Estimates, from a fitted model

ML-estimated band gap [eV]
Pnnm Cs$_{2.38}$Gd$_2$Cu$_{1.62}$Se$_5$ | 1.98
InCuSe$_{1.56}$S$_{0.44}$ | 1.09
SmF$_{0.75}$Cl$_{0.25}$O | 5.46
Tl$_{0.25}$Na$_{0.25}$GePb$_{1.75}$S$_4$ | 1.99
Fe(BrO$_3$)$_3$ | 2.47
Na8Ho2W2O13 | 3.84
Mo$_{0.95}$W$_{0.05}$Se$_2$ | 1.47
Ni$_{0.95}$PSe$_3$Ta$_{0.05}$ | 1.25
MgFeZnO$_3$ | 2.70
ZnBi$_2$S$_4$ | 1.37
GaErS3 | 2.83
Sb$_{0.04}$Si$_{0.96}$ | 0.94
Sr(GaSe$_2$)$_2$ | 2.93
P6$_3$mc La$_{0.35}$Al$_{0.65}$N | 3.49
Rb3GeSe3 | 2.49
Pr3Ge2S8I | 2.51
MnGaO$_3$ | 1.83
R$\bar{3}$ TiCo$_{0.23}$Ni$_{0.77}$O$_3$ | 2.27
CsNbW$_{0.95}$Sn$_{0.05}$S$_6$ | 1.58
Pb$_{0.77}$Ba$_{0.23}$Se | 0.82
NaTb$_{0.1}$Gd$_{0.9}$S$_2$ | 3.61
CsSb$_3$S$_2$O$_{12}$ | 4.27
Lu$_2$ClISe$_2$ | 2.94
TeHBr3O4 | 2.53
B(CuTe)$_3$ | 1.20
K0.99Ta0.01Cd4B5Se12 | 2.38
Cs$_3$BAs$_2$ | 1.90
P2$_1$/c CsCdAs$_{0.75}$P$_{0.25}$S$_3$ | 2.69
R3m Te$_{0.2}$MoS$_{1.8}$ | 1.56
P2$_1$/m Li$_4$H$_3$ClO$_3$ | 6.62
Pnma CsPbI$_{1.72}$Br$_{1.28}$ | 2.08
GdSr$_2$TaO$_6$ | 4.66